{"formula": "U8Ti3TaCO7N4", "sg": "P3m1", "xc": "ML-r2SCAN", "magnetic moment [μB/atom]": 0.001}
{"formula": "Hg2MnTe3", "sg": "Imm2", "xc": "ML-r²SCAN+rVV10", "predicted least direct gap with spin-orbit coupling [eV]": 0.26}
{"formula": "Mn3Cu2Ni6Pt", "sg": "P2_1/m", "xc": "ML-r2SCAN", "spin polarisation of current [%]": 69}
{"formula": "NiSb2(010)/cubic GaN(111)A stack", "xc": "ML-r²SCAN+rVV10", "shortest distance across [Å]": 1.94}